film of cubic CuBr(110) on tetragonal MgGeP₂(001) by ML-r2SCAN+rVV10 with HSE06 band edges -> valence offset (film less substrate) 0.01 eV
film of monoclinic Gd₃BiO₃(201̄) on orthorhombic LaLuO₃(100) by ML-r2SCAN+rVV10 with HSE06 band edges (remark: 4f levels left out) -> valence offset (film less substrate) 4.39 eV
film of tetragonal HfSiO₄(101) on cubic MgO(100) by ML-r2SCAN+rVV10 with HSE06 band edges -> valence offset (film less substrate) -0.44 eV
Fm-3m AgBr(100) on R-3m KPrS2(10-14), fit 2 by ML-r2SCAN+rVV10 with HSE06 band edges (remark: 4f levels left out) -> valence offset (film less substrate) 0.53 eV
film of triclinic Mg₂V₂O₇(001) on rhombohedral Al₂O₃(011̄2), lattice match 2 by ML-r2SCAN+rVV10 with HSE06 band edges -> valence offset (film less substrate) -0.40 eV
film of monoclinic Y₂MoO₆(100) on cubic PbTe(100) by ML-r2SCAN+rVV10 with HSE06 band edges -> valence offset (film less substrate) -2.54 eV
P-3m1 BaMg2As2(0001) on Pnma SrCO3(100) by ML-r2SCAN+rVV10 with HSE06 band edges -> valence offset (film less substrate) 3.85 eV
film of cubic GaSb(110) on tetragonal AlInAs₂(112) [zincblende (110)] by ML-r2SCAN+rVV10 with HSE06 band edges -> valence offset (film less substrate) 0.71 eV
R-3m RbTmS2(10-14) on Fd-3m Si(110), fit 4 by ML-r2SCAN+rVV10 with HSE06 band edges (remark: 4f levels left out) -> valence offset (film less substrate) -1.76 eV
Fm-3m CaF2(111) on P-4m2 InGaP2(100) [zincblende (110)] by ML-r2SCAN+rVV10 with HSE06 band edges -> valence offset (film less substrate) -5.31 eV
C2/m As2Te3(100) on R-3m Sr2NI(0001) by ML-r2SCAN+rVV10 with HSE06 band edges -> valence offset (film less substrate) 1.15 eV
film of rhombohedral SrCN₂(011̄2) on cubic CdTe(100) by ML-r2SCAN+rVV10 with HSE06 band edges -> valence offset (film less substrate) -1.07 eV